Approximate values from a learned model for materials that may not exist

1. junction between InxGa1−xAs (x = 0.9375) and In0.75Ga0.25As0.25P0.75 grown on InP(001): ML-HSE06 + spin-orbit coupling (remark: this method failed a lab check) valence band offset ΔE_v (positive if lower in In0.75Ga0.25As0.25P0.75) 0.40 eV
2. junction between ZnSe and Ge1−xSnx (x = 0.09375) grown on Ga(110): ML-HSE06 + spin-orbit coupling (remark: this method failed a lab check) valence band offset ΔE_v (positive if lower in Ge0.90625Sn0.09375) -1.76 eV
3. junction between InxGa1−xAs (x = 0.875) and In0.375Al0.625As0.75P0.25 grown on ZnTe(001): ML-HSE06 + spin-orbit coupling (remark: this method failed a lab check) valence band offset ΔE_v (positive if lower in In0.375Al0.625As0.75P0.25) 0.20 eV
4. InAs/Al0.6875Ga0.3125As0.5625Sb0.4375 on InAs(001): ML-HSE06 + spin-orbit coupling (remark: this method failed a lab check) valence band offset ΔE_v (positive if lower in Al0.6875Ga0.3125As0.5625Sb0.4375) -0.15 eV
5. In0.1875Al0.125Ga0.6875As/Al0.6875Ga0.3125As on GaAs(001): ML-HSE06 + spin-orbit coupling (remark: this method failed a lab check) valence band offset ΔE_v (positive if lower in Al0.6875Ga0.3125As) 0.40 eV
6. junction between Zn0.25Cd0.5Mg0.25S and InxGa1−xP (x = 0.5625) grown on GaAs(001): ML-HSE06 + spin-orbit coupling (remark: this method failed a lab check) valence band offset ΔE_v (positive if lower in In0.5625Ga0.4375P) -1.21 eV
7. junction between HgxCd1−xS (x = 0.375) and In0.125Al0.5625Ga0.3125As0.625P0.375 grown on GaAs(001): ML-HSE06 + spin-orbit coupling (remark: this method failed a lab check) valence band offset ΔE_v (positive if lower in In0.125Al0.5625Ga0.3125As0.625P0.375) -0.58 eV
8. junction between AlxGa1−xAs (x = 0.5625) and In0.1875Al0.8125As0.5P0.5 grown on In0.82Al0.18As(001): ML-HSE06 + spin-orbit coupling (remark: this method failed a lab check) valence band offset ΔE_v (positive if lower in In0.1875Al0.8125As0.5P0.5) 0.29 eV
9. junction between InxAl1−xN (x = 0.25) and AlxGa1−xN (x = 0.6875) grown on GaN(0001): ML-HSE06 + spin-orbit coupling (remark: this method failed a lab check) valence band offset ΔE_v (positive if lower in Al0.6875Ga0.3125N) 0.21 eV
10. junction between Al0.875Ga0.125As0.625Sb0.375 and Al0.3125Ga0.6875As0.625Sb0.375 grown on Al0.125Ga0.875Sb(001): ML-HSE06 + spin-orbit coupling (remark: this method failed a lab check) valence band offset ΔE_v (positive if lower in Al0.3125Ga0.6875As0.625Sb0.375) -0.27 eV
11. In0.125Al0.5Ga0.375As/GaAs on GaAs0.75P0.25(001): ML-HSE06 + spin-orbit coupling (remark: this method failed a lab check) valence band offset ΔE_v (positive if lower in GaAs) -0.22 eV
12. junction between AlAs1−xSbx (x = 0.625) and Hg0.1875Zn0.5Cd0.3125Se grown on InP(001): ML-HSE06 + spin-orbit coupling (remark: this method failed a lab check) valence band offset ΔE_v (positive if lower in Hg0.1875Zn0.5Cd0.3125Se) 0.91 eV